Rough figures, taken from calculations and perturbed at random.

[approximate DFT-r2SCAN] The energy to transfer the dopant from the AlAs interior to the interface for the AlAs/GaAs(001) heterostructure with an interfacial As atom replaced by P (sheet concentration of 0.78×10¹⁴ atoms/cm²) is about -0.01 eV.
Using approximate DFT-r2SCAN, we find that the energy to transfer the dopant from the GaAs interior to the interface for the In₀.₂₅Ga₀.₇₅As/GaAs(001) heterostructure with an interfacial As atom replaced by S (sheet concentration of 0.78×10¹⁴ atoms/cm²) is -0.25 eV.
Applied to the Cd-on-Al or Cd-on-Ga substitutional defect at the interface of AlAs on (001) GaAs (sheet concentration of 0.78×10¹⁴ atoms/cm²), approximate DFT-r2SCAN gives the energy to transfer the dopant from the AlAs interior to the interface as -0.16 eV.
The approximate DFT-HSE06 energy of segregation from the silicon interior to the interface for Tl in place of Ge or Si at the interface of Si0.5Ge0.5 on Si(001) (1.69×10¹⁴ per cm²) (remark: the alloy is an ordered stand-in) is -0.3 eV.
